Within ML-r2SCAN+rVV10, a two-layer ZrBr slab (remark: this method failed a lab check) is found to have an interlayer separation energy of 0.277 J m⁻². Within ML-r2SCAN+rVV10, the Bi bilayer (remark: this method failed a lab check) is found to have an interlayer separation energy of 0.374 J m⁻². Within ML-r2SCAN+rVV10, bilayer LuAgP2Se6 (remark: this method failed a lab check) is found to have an interlayer separation energy of 0.256 J m⁻². bilayer GeY2Se4 was studied in ML-r2SCAN+rVV10 (remark: this method failed a lab check), where its interlayer separation energy equals 0.295 J m⁻². Within ML-r2SCAN+rVV10, a two-layer VAgP2Se6 slab (remark: this method failed a lab check) is found to have an interlayer separation energy of 0.263 J m⁻². Within ML-r2SCAN+rVV10, a two-layer MgPTe3 slab (remark: this method failed a lab check) is found to have an interlayer separation energy of 0.247 J m⁻². Within ML-r2SCAN+rVV10, a two-layer Sb2Te2S slab (remark: this method failed a lab check) is found to have an interlayer separation energy of 0.309 J m⁻². a two-layer CoF4 slab was studied in ML-r2SCAN+rVV10 (remark: this method failed a lab check), where its interlayer separation energy equals 0.287 J m⁻². Within ML-r2SCAN+rVV10, a two-layer MoLi2Se4 slab (remark: this method failed a lab check) is found to have an interlayer separation energy of 0.233 J m⁻². bilayer TaNi2S2 was studied in ML-r2SCAN+rVV10 (remark: this method failed a lab check), where its interlayer separation energy equals 0.379 J m⁻². Within ML-r2SCAN+rVV10, bilayer CdC2S2O6F6 (remark: this method failed a lab check) is found to have an interlayer separation energy of 0.135 J m⁻². a two-layer GaPdTe slab was studied in ML-r2SCAN+rVV10 (remark: this method failed a lab check), where its interlayer separation energy equals 0.409 J m⁻². Within ML-r2SCAN+rVV10, bilayer FeC2N2S2 (remark: this method failed a lab check) is found to have an interlayer separation energy of 0.217 J m⁻². Within ML-r2SCAN+rVV10, bilayer PtBr2 (remark: this method failed a lab check) is found to have an interlayer separation energy of 0.270 J m⁻². Within ML-r2SCAN+rVV10, the HfNCl bilayer (space group No. 59) (remark: this method failed a lab check) is found to have an interlayer separation energy of 0.251 J m⁻². bilayer CrGeSe3 was studied in ML-r2SCAN+rVV10 (remark: this method failed a lab check), where its interlayer separation energy equals 0.286 J m⁻². bilayer PdS2 was studied in ML-r2SCAN+rVV10 (remark: this method failed a lab check), where its interlayer separation energy equals 0.400 J m⁻². bilayer VCl3 was studied in ML-r2SCAN+rVV10 (remark: this method failed a lab check), where its interlayer separation energy equals 0.199 J m⁻². Within ML-r2SCAN+rVV10, a two-layer FeI2 slab (remark: this method failed a lab check) is found to have an interlayer separation energy of 0.216 J m⁻². Within ML-r2SCAN+rVV10, a two-layer LaAgP2Se6 slab (remark: this method failed a lab check) is found to have an interlayer separation energy of 0.261 J m⁻². a two-layer V2AgS4 slab was studied in ML-r2SCAN+rVV10 (remark: this method failed a lab check), where its interlayer separation energy equals 0.438 J m⁻². Within ML-r2SCAN+rVV10, a two-layer ThNBr slab (remark: this method failed a lab check) is found to have an interlayer separation energy of 0.368 J m⁻². Within ML-r2SCAN+rVV10, bilayer As2SbO5(OH) (remark: this method failed a lab check) is found to have an interlayer separation energy of 0.275 J m⁻². a two-layer NbTe2 slab was studied in ML-r2SCAN+rVV10 (remark: this method failed a lab check), where its interlayer separation energy equals 0.452 J m⁻². Within ML-r2SCAN+rVV10, bilayer AgNH3Br (remark: this method failed a lab check) is found to have an interlayer separation energy of 0.325 J m⁻². a two-layer NbWS4 slab was studied in ML-r2SCAN+rVV10 (remark: this method failed a lab check), where its interlayer separation energy equals 0.381 J m⁻². a two-layer Zr2BiTe2 slab was studied in ML-r2SCAN+rVV10 (remark: this method failed a lab check), where its interlayer separation energy equals 0.375 J m⁻². Within ML-r2SCAN+rVV10, a two-layer TiNBr slab (remark: this method failed a lab check) is found to have an interlayer separation energy of 0.245 J m⁻². a two-layer NaPH2O2 slab was studied in ML-r2SCAN+rVV10 (remark: this method failed a lab check), where its interlayer separation energy equals 0.175 J m⁻². Within ML-r2SCAN+rVV10, bilayer SnI2 (remark: this method failed a lab check) is found to have an interlayer separation energy of 0.186 J m⁻². Within ML-r2SCAN+rVV10, a two-layer YCl3 slab (remark: this method failed a lab check) is found to have an interlayer separation energy of 0.149 J m⁻². a two-layer HfTiS4 slab was studied in ML-r2SCAN+rVV10 (remark: this method failed a lab check), where its interlayer separation energy equals 0.291 J m⁻².